Estimated by a model fitted to DFT

Crystal & System & Method & Binding energy (positive if they attract) (between neutral defects) [eV] \\
\hline
monoclinic hafnium(IV) oxide & As_{O}-Nb_{Hf} pair & ML-predicted HSE & 2.31 \\